# Estimates from a network trained on simulations for known or invented materials (not first-principles results)

Ni7AlSn2As2 (I4/mmm) was studied in ML-r2SCAN, where its modulus of elasticity in shear equals 55 GPa. Within ML-r2SCAN with HSE06 band edges, substitutional boron on the zinc site in orthorhombic Zn2SnO4 (Cmmm) (remark: further charges may be stable) is found to have a (+1/0) charge transition level above the VBM of 2.46 eV. Within ML-DD-RSH-CAM, Sn(Ge) in GeS2 (P21/c) (remark: further charges may be stable) is found to have an acceptor ionization energy (0/-1) of 3.53 eV. Neutral V(O) in BaAg3Ru4O12 (C2/m) (O-rich regime) was studied in ML-r2SCAN, where its formation energy E_f equals 2.65 eV. As31Te69 glass (at.%) was studied in an ML model of a learned potential, where its mass density ρm equals 5.56 g/cc. Within ML-r2SCAN+rVV10, Cs4BaNb2I9Cl5 (P-1) is found to have a predicted bandgap energy of 0.64 eV. amorphous Al64Ta23Si10Ti3 oxide was studied in ML-HSE06 (remark: a learned potential made the glass), where its predicted electronic band gap taking tail states into account equals 4.85 eV. Li2MgBe2GeSe6 (Cmce) was studied in ML-r2SCAN and r2SCAN+rVV10, where its static dielectric constant κ equals 8.9. Within ML-r2SCAN+rVV10 with HSE06 band edges, Fm-3m Pd(111) on I4/m CsAgO(110) (remark: this method failed a lab check) is found to have an n-SBH of 1.13 eV. Within ML-r2SCAN on a learned potential's paths, N vacancy migration in CoTi4N3 (P63/mmc) (path: the easiest) is found to have a migration barrier of 3.26 eV. Within ML-r2SCAN, Ba4Zn3In (I4/mmm) is found to have a ρ(300 K) of 64 micro-ohm cm. Within ML-r2SCAN+rVV10 with HSE06 band edges, monoclinic MnPS3 (001) with a monoclinic Pt3Si (110) overlayer (remark: this method failed a lab check) is found to have an n-SBH of 1.01 eV. Co3GaAl3 (Ia-3d) was studied in ML-r2SCAN, where its modulus of elasticity in shear equals 100 GPa. Sn/La site exchange in LaSn2 (P63/mmc) (charge: 0) was studied in ML-r2SCAN, where its swap energy ΔE_swap for two nearby atoms equals 2.56 eV. the junction between GaP and MgSe0.75Te0.25 on a (001) GaP substrate was studied in ML-HSE06 + SOC (remark: this method failed a lab check), where its valence band lineup (first layer measured from the second layer) equals 0.24 eV. a Ni3Si/6H-SiC (0001) stack was studied in ML-r2SCAN with HSE06 band edges (remark: this method failed a lab check), where its n-SBH equals 1.32 eV.